# Predictions of a model fitted to DFT for materials that may not exist

Ho3AlC3 in Pmma; ML-HSE06 (remark: 4f levels left out); predicted band gap 0.00 eV
monoclinic Ga$_3$BN$_4$ in Cm, monoclinic; ML-B3LYP; electronic permittivity 5.07
Ta$_2$O$_5$(111)–Ni(001) interface; ML-r2SCAN+rVV10 (remark: this method failed a lab check); work of separation 1.49 J/m²
cubic CuRhRuGe in F$\bar{4}$3m, cubic, neutral Ge monovacancy, Ge-rich conditions; ML-r2SCAN; defect formation energy 2.87 eV
Nb$_2$AlC(0001) (P6$_3$/mmc) deposited on NaInS$_2$(10$\bar{1}$4) (R$\bar{3}$m); ML-r2SCAN+rVV10 with HSE06 band edges (remark: this method failed a lab check); electron barrier 0.17 eV
amorphous (MgO)$_{0.719}$(B$_2$O$_3$)$_{0.198}$(GeO$_2$)$_{0.084}$; ML-r2SCAN (remark: a learned potential made the glass); static dielectric constant 8.0
AlAs0.5625Sb0.4375/In0.5Al0.1875Ga0.3125P on AlAs0.3125Sb0.6875(001); ML-HSE06 with spin–orbit coupling (remark: this method failed a lab check); electron barrier from the first layer into the second -0.29 eV
tetragonal AlInIr$_2$Co$_2$Hf$_2$ in P$\bar{4}$m2, tetragonal; ML-r2SCAN; bulk modulus 190 GPa